Estimated by a model fitted to DFT

1. P-3m1 ZrS2(0001) on Fm-3m K2Te(111): ML-estimated r2SCAN+rVV10 separation work 0.3 J m⁻²
2. hexagonal hafnium(101̄0)/rhombohedral Sb₂TeSe₂(0001) stack: ML-estimated r2SCAN+rVV10 (remark: this method failed a lab check: work of separation) separation work 2.4 J m⁻²
3. tetragonal PdHg(111)/titanium disilicide (001) (Cmcm) stack: ML-estimated r2SCAN+rVV10 separation work 2.6 J m⁻²
4. tetragonal tin(110)/rhombohedral cadmium cyanamide (112̄0) stack: ML-estimated r2SCAN+rVV10 (remark: this method failed a lab check: work of separation) separation work 0.7 J m⁻²
5. orthorhombic Pd₃S(001)/tetragonal hafnium dihydride (101) stack: ML-estimated r2SCAN+rVV10 separation work 2.6 J m⁻²
6. rock-salt thorium monoselenide (100)/cubic actinium dihydride (111) stack: ML-estimated r2SCAN+rVV10 separation work 1 J m⁻²
7. cobalt aluminide (110)/Li-terminated lithium aluminate (101) interface: ML-estimated r2SCAN+rVV10 (remark: this method failed a lab check: a work of adhesion's change between two substrates) ideal work of separation (W_sep) 0.9 J m⁻²
8. fcc cobalt(100)/chalcopyrite silver indium telluride (110) stack: ML-estimated r2SCAN+rVV10 (remark: this method failed a lab check: work of separation) separation work 1.9 J m⁻²
9. cubic hafnium carbide (100)/L12 ScRh₃(110) stack: ML-estimated r2SCAN+rVV10 separation work 3.2 J m⁻²
10. Rh(001) on VSi2(0001) (C40 structure): ML-estimated r2SCAN+rVV10 (remark: this method has passed no lab check, and failed one on pairs that react) ideal work of separation (W_sep) 5.5 J m⁻²
11. zirconium(0001)/tantalum hemicarbide (011̄1) interface: ML-estimated r2SCAN+rVV10 (remark: this method has passed no lab check, and failed one on pairs that react) ideal work of separation (W_sep) 4.2 J m⁻²
12. WC-type molybdenum phosphide (101̄1)/rock-salt terbium arsenide (100) stack: ML-estimated r2SCAN+rVV10 separation work 2.2 J m⁻²